Estimates for ideal, clean interfaces

formula	theory	remark	interfacial work of separation [J/m2]
Fm-3m LaTe(100) on P3121 IrGe4(10-11)	ML-estimated r²SCAN+rVV10	-	1.63
Sr3SnO(100) on a Ca4Sb2O(001) substrate	ML-estimated r²SCAN+rVV10	this method failed a lab check: work of separation	0.71
PtSn(10-10) on a WS2(0001) substrate	ML-estimated r²SCAN+rVV10	this method failed a lab check: work of separation	0.42
P42/mnm MoO2(100) on P63/mmc AgAlO2(10-10)	ML-estimated r²SCAN+rVV10	this method failed a lab check: work of separation	0.51